| Compound | Symmetry | Method | Remark | Result |
|---|---|---|---|---|
| interface between Re3Mn and a-HfO2 | - | ML-r2SCAN | a learned potential made the glass | unrelaxed work of separation 2.85 J/m² |
| KCaYH4F2 | I4mm | ML-r2SCAN, without spin-orbit coupling, over all directions | - | electron effective mass 0.85 electron masses |